| formula | space group | system | functional | remark | result |
|---|---|---|---|---|---|
| tetragonal TiSnO4 | I41md | substitutional aluminum impurity at the tin site (Al_Sn), defect formation energy minimized over growth conditions | ML-r2SCAN with HSE06 band edges | further charges may be stable | E_form (EF at midgap) 0.46 eV |
| junction between In0.8125Al0.1875As0.625P0.375 and Al0.625Ga0.375As0.375Sb0.625 on a (001) InP substrate | - | - | ML-HSE06 with spin–orbit coupling | this method failed a lab check | Ev(In0.8125Al0.1875As0.625P0.375) - Ev(Al0.625Ga0.375As0.375Sb0.625) -0.50 eV |
| rhombohedral TlSb3S5 | R-3 | at T = 300 K | ML-r2SCAN meta-GGA | - | isotopically pure lattice thermal conductivity 0.54 W m-1 K-1 |
| MgZnSi2As4 | I-4 | Na on Zn's site | an ML model of the study of a defect (r2SCAN, against HSE06's band edges, with one trapped carrier's self-interaction removed) | further charges may be stable | E_form (mid-gap Fermi level, growth conditions favoring the defect) 0.91 eV |
| monoclinic Ce(Se2O5)(HSeO3) | P21/c | - | ML-r2SCAN+U | - | conduction-band effective mass 46 m_0 |
| (010) triclinic Li4MoO5 surface | P-1 | - | ML-r2SCAN meta-GGA | - | ionization potential 5.91 eV |
| amorphous Ir59Y29Al12 oxide | - | - | ML-r2SCAN+rVV10 | a learned potential made the glass | Young's modulus E 98 GPa |
| monoclinic C4H5F2NO2 | P21/c | - | ML-HSE06 hybrid DFT | - | estimated band gap 5.83 eV |
| 1L-WSSe (S side down)/ZrSiS | - | - | ML-r2SCAN+rVV10 | - | unrelaxed work of separation W_sep 0.30 J/m² |
| 1L-WSi2N4/Re(0001) | - | - | ML-r2SCAN+rVV10 | - | unrelaxed work of separation W_sep 0.48 J/m² |
| SrGe2O5 | Cmce | - | ML-HSE06 hybrid DFT | - | E_f -2.08 eV/atom |
| (210) cubic Cs2HgZnBr6 surface | Fm-3m | - | ML-r2SCAN meta-GGA | - | surface energy per unit area 0.15 J/m² |
| rhombohedral KLaO2 | R-3m | substitutional magnesium impurity at the lanthanum site (Mg_La), defect formation energy minimized over growth conditions | ML-r2SCAN+rVV10 with HSE06 band edges | further charges may be stable | E_form (EF at midgap) 0.82 eV |
| tetragonal Zr2TiPd | P4/mmm | - | ML-r2SCAN meta-GGA | - | E_f -0.32 eV/atom |
| junction between InP1−xSbx (x = 0.3125) and InxAl1−xAs (x = 0.0625) on a (001) InP0.6875Sb0.3125 substrate | - | - | ML-HSE06 with spin–orbit coupling | this method failed a lab check | Ec(In0.0625Al0.9375As) - Ec(InP0.6875Sb0.3125) 0.44 eV |
| hexagonal Al2Bi3Sb3Pt4 | P-6m2 | - | ML-r2SCAN meta-GGA | - | estimated band gap 0.00 eV |